Machine-learning estimates, not calculations

Compound  Theory  Work of separation per unit area [J/m2]
V3Sb(100) deposited on MoSi2(001)  estimated r2SCAN+rVV10  3.53
Cs2TeCl6(111) deposited on Sb2Te2Se(0001)  estimated r2SCAN+rVV10  0.22